Surrogate-model predictions

According to estimated HSE, the complex formed by the O interstitial and a vanadium atom occupying a Si lattice site in zinc-blende SiGe (ordered arrangement of the alloy atoms) has a binding energy (positive if they attract) (Fermi level at the valence band's top) of 0.49 eV.
At the estimated HSE level, Hf on Si's site next to S on O's site in α-quartz SiO2 (P3221) shows a binding energy (positive if they attract) (Fermi level at the conduction band's bottom) of 1.11 eV.
According to ML-predicted HSE, a vacancy of In next to a vacancy of Zn in InGaZnO4 (P2/m) (an ordered alloy) has a binding energy (positive if they attract) (between neutral defects) of 1.17 eV.
At the ML-predicted HSE level, the complex formed by a Sn atom occupying a Ca lattice site and a C atom occupying a F lattice site in fluorite CaF2 shows a binding energy (positive if they attract) (C_F(-2) + Sn_Ca(-1) → C_F–Sn_Ca(-3)) of 0.99 eV.
At the ML-HSE level, La on Al's site next to Te on N's site in wurtzite AlN (P63mc) (remark: shallow levels aren't counted) shows a transition level above valence band (+2/+1) of 0.95 eV.
At the ML-estimated HSE level, the complex formed by a F atom occupying a P lattice site and a F atom occupying a P lattice site in zinc-blende InP (remark: shallow levels aren't counted) shows a transition level above valence band (+2/+1) of 1.04 eV.
At the ML-predicted HSE level, the complex formed by a Sc atom occupying a Ga lattice site and a B atom occupying a Ga lattice site in beta-Ga2O3 shows a binding energy (positive if they attract) (between neutral defects) of 0.18 eV.
According to ML-predicted HSE, Cl on Te's site next to interstitial Cu in ZnTe (F-43m) (remark: shallow levels aren't counted) has a transition level above valence band (+2/0) of 1.32 eV.